# ML estimates

eta-Mo$_{4}$O$_{11}$, neutral Vac$_{O}$, O-rich by ML-r²SCAN -> formation energy 3.54 eV
MgGaFe$_{2}$O$_{5}$ [C222$_{1}$], neutral Vac$_{O}$, O-rich by ML-r²SCAN -> formation energy 4.39 eV
ordered Hf$_{0.5}$Zr$_{0.5}$S$_{2}$ [Cmce], neutral Vac$_{Hf}$, Hf-rich by ML-r²SCAN -> formation energy 8.31 eV
Cu$_{3}$Cr$_{3}$Te$_{8}$ [R$\bar{3}$m], neutral Vac$_{Te}$, Te-rich by ML-r²SCAN -> formation energy 1.62 eV
Bi$_{5}$Te$_{2}$O$_{12}$ [C2/m], neutral Vac$_{O}$, O-rich by ML-r²SCAN -> formation energy 1.29 eV
Li$_{2}$Hf$_{6}$CON$_{6}$ [Cm], neutral Vac$_{O}$, O-rich by ML-r²SCAN -> formation energy 5.82 eV
AuSc6Se5 [C2/m], neutral Se vacancy, Se-rich by ML-r²SCAN -> formation energy 4.44 eV
SiO(SO$_{3}$) [P2$_{1}$/c], neutral Vac$_{O}$, O-rich by ML-r²SCAN -> formation energy 2.99 eV
InGe$_{2}$ [R$\bar{3}$m], neutral Vac$_{In}$, In-rich by ML-r²SCAN -> formation energy 1.56 eV
BeIn$_{2}$Se$_{4}$ [R$\bar{3}$m], neutral Vac$_{Se}$, Se-rich by ML-r²SCAN+rVV10 -> formation energy 1.55 eV
Li3NpO4 [C2/c], neutral O vacancy, O-rich by ML-r²SCAN -> formation energy 4.91 eV
KCa$_{2}$Cd$_{4}$ [R$\bar{3}$c], neutral Vac$_{Cd}$, Cd-rich by ML-r²SCAN -> formation energy 0.81 eV